Estimates, from a fitted model

For each compound: ML-estimated heat of formation [eV/atom]; ML-estimated rigidity modulus [GPa]; ML-estimated mean atomic volume [Å³/atom]; ML-estimated bulk modulus B [GPa]; ML-estimated melting point [kelvin]
K3RbF4 -2.93, 15.6, 20.0, 31, 1062
LiSb2 -0.30, 17.2, 25.4, 33, 754
PdCu2 -0.11, 46.2, 12.80, 160, 1323
CoO3 -0.63, 29.8, 11.89, 37, 579
Li7Si2 -0.25, 22.3, 15.97, 29, 990
In14Ni3 -0.12, 24.3, 22.4, 61, 587
Cs2MnGa2As2S8 -0.89, 12.6, 27.4, 23, 1007
Sb5Si3 0.01, 20.0, 26.8, 38, 812